# Estimates from a network trained on simulations for real and hypothetical materials

compound & symmetry & case & theory & remark & result \\
\hline
Ag$_{3}$YP$_{2}$S$_{8}$ & C2/c, No. 15 & Pd incorporated on the Ag sublattice (Pd$_{\mathrm{Ag}}$) & an ML model of the study of a defect (r2SCAN+rVV10, against HSE06's band edges) & further charges may be stable & mid-gap defect formation energy in the most favourable chemical-potential limit 0.97 eV \\
Ti2ON2 & I4/mmm & N on O's site & ML-HSE06 hybrid DFT & further charges may be stable & trap level E$_{t}$ − E$_{v}$ (0/−1) 0.43 eV \\
Pm-3n V3Sn(100) on Cmce Bi2TeO6(010) & - & - & ML-r2SCAN+rVV10 with HSE06 band edges & this method failed a lab check & n-SBH 0.23 eV \\
TlHf$_{3}$ & Pm$\bar{3}$m, No. 221 & (100)-oriented surface & ML-r2SCAN meta-GGA & - & specific surface energy 1.75 J m-2 \\